Approximate values from a learned model for real and hypothetical materials

Os3Y2Sb (P63/mmc) / ML-HSE06 / bandgap calculated with spin–orbit coupling (SOC) 0.00 eV
SrCa2ZrSe5 (Fm-3m) / ML-HSEsol / bandgap calculated with spin–orbit coupling (SOC) 1.52 eV